Surrogate-model predictions for possibly hypothetical materials

With an ML model of a learned potential, we obtain for amorphous Mg-Ta-Si-O (cation ratio Mg:Ta:Si = 73:17:10) a density of 4.31 g/cm³.

With an ML model of a learned potential, we obtain for amorphous arsenic-selenium (13 at.% As and 87 at.% Se) a density of 4.12 g/cm³.